ZrSi2–InAlAs2(110) interface by ML-r2SCAN -> interface energy 0.6 J/m²